Neural-network predictions for materials that may not exist (not first-principles results)

According to ML-r2SCAN, K3OCl (No. 221) has a bulk modulus of 24 GPa.
According to ML-r²SCAN with hybrid band edges, amorphous Al0.9Hf0.1O0.94N0.4 on monolayer MoS2 (remark: a learned potential made the glass; this method failed a lab check) has an electron barrier of 2.0 eV.
At the ML-r2SCAN level, Fe-B-Ba glass (30 at.% B and 4 at.% Ba, balance Fe) (remark: a learned potential made the glass) shows a formation energy of 0.0 eV/atom.
At the ML-PBEsol + spin-orbit coupling level, ScAg2Al (Fm-3m) shows a resistivity at 300 K of 21 μΩ cm.
According to ML-HSE06, a (-113) slab of ordered Hf2Si0.5Ge0.5O6 (No. 2) (from the bulk band edges) has an ionization potential of 8.5 eV.
According to ML-r2SCAN, the neutral point defect V_O in GaBiAl2O6 (No. 146) (oxygen-rich environment) has a defect formation energy of 5.3 eV.
According to ML-r2SCAN, amorphous Mg55Al36Sc9 oxide (remark: a learned potential made the glass) has an estimated gap with tail states of 3.7 eV.
According to ML-HSE06, Si on Ga's site in GaAlSb2 (I-42d) (remark: further charges may be stable) has a transition level above valence band (0/-1) of 1.3 eV.
According to ML-r2SCAN, Pd2Cu2Zn7 (No. 44) has an energy of formation of -0.2 eV per atom.
At the ML-r²SCAN with HSE06 band edges level, Ta5B6 on top of InGaP2(001) (remark: this method failed a lab check) shows an electron barrier of 0.9 eV.
According to ML-RPBE, a (110) slab of ordered W0.75Mo0.25 (No. 225) has an adsorption energy of CO by RPBE of -1.7 eV.
At the ML-r²SCAN+rVV10 level, Ba6Sr5Sn2Ge9 (No. 164) shows a shear modulus of 25 GPa.
According to ML-r2SCAN, tantalum zirconium yttrium oxide glass (Ta0.66Zr0.23Y0.11O2.275) (remark: a learned potential made the glass) has a static dielectric constant of 20.
At the ML-r2SCAN level, Ba3SrSbRhO8 (No. 65) (remark: without LO-TO splitting) shows a top optical phonon of 731 cm⁻¹.
According to ML-r2SCAN, a-ZrO2 covered by crystalline W3TaC4 (remark: a learned potential made the glass) has a unrelaxed work of separation of 1.9 J/m².
According to ML-HSE06, AgCuCrF6 (P-31c) has an electronic permittivity of 2.6.
According to ML-r2SCAN, a (100) slab of Ca5MnO6 (No. 12) has a surface energy of 0.7 J/m².
According to an ML model of a dielectric-dependent hybrid + spin-orbit coupling, a β-Al1.5Ga0.5O3/β-Al0.25In0.25Ga1.5O3 heterostructure grown on β-In0.25Ga1.75O3(010) (remark: this method failed a lab check) has a hole barrier from the first layer into the second of -0.1 eV.
At the ML-r2SCAN level, Li3CaO4 (I4/mmm) shows a hole mass of 2.1 m_e.
According to ML-r²SCAN with HSE06 band edges, Co on Zr's site in Ba2HfZrO6 (P4mm) (remark: further charges may be stable) has a transition level above valence band (+1/0) of 1.1 eV.
At the ML-r2SCAN level, a (110) slab of K4As2Se5 (No. 8) shows a surface energy of 0.2 J/m².
At the ML-r2SCAN level, Mg3Pt2 (No. 12) shows a shear modulus of 40 GPa.
According to ML-r²SCAN+rVV10 with HSE06 band edges, Gd on Na's site in NaIn5Se8 (P-42m) (remark: further charges may be stable; 4f levels left out) has a transition level above valence band (+1/0) of 1.6 eV.
According to ML-r²SCAN+rVV10, amorphous titanium silicon zirconium oxide (Si/(Ti+Si+Zr) = 0.15, Zr/(Ti+Si+Zr) = 0.04) (remark: a learned potential made the glass) has a density of 3.7 g/cm³.